Estimated by a model fitted to DFT

crystal, space group, case, method, result
InGaZnO4, P2/m, "substitutional Be on the In site as a nearest neighbour of one W atom in place of a host In atom, an ordered alloy", estimated HSE06, association energy for Be_In(-1) + W_In(+3) → Be_In–W_In(+2) 1.36 eV
HfO2, Pca21, 1NN complex of W occupying one Hf site with substitutional Mg on the Hf site, ML-estimated HSE06, binding energy (Fermi level at mid-gap) 0.94 eV
HfZrO4, Pc, "As on O's site next to Zn on Hf's site, an ordered alloy", surrogate HSE06, binding energy in the neutral charge state 4.6 eV
3C-SiC, -, S occupying one C site as a nearest neighbour of one Te atom in place of a host Si atom, ML-HSE06, binding energy (attraction positive) for S_C(+2) + Te_Si(+2) + e⁻ → S_C–Te_Si(+3) -1.63 eV
alpha-Al2O3, R-3c, F substituting for O and the Sn-on-Al substitution on neighbouring sites, ML-predicted HSE06, association energy for F_O(-1) + Sn_Al(-1) → F_O–Sn_Al(-2) 1.99 eV
C, Fd-3m, nearest-neighbor pair of a copper atom at an interstitial site and chlorine replacing a carbon atom, ML-HSE06, energy released by the reaction Cl_C(+1) + Cu_i(0) → Cl_C–Cu_i(+1) 2.75 eV
alpha-quartz GeO2, P3121, interstitial Cl atom next to Sn substituting for Ge, ML-estimated HSE06, binding energy (positive if they attract) (between neutral defects) 0.34 eV
wurtzite GaN, -, C on N's site next to F on N's site, estimated HSE06, neutral-state association energy 2.5 eV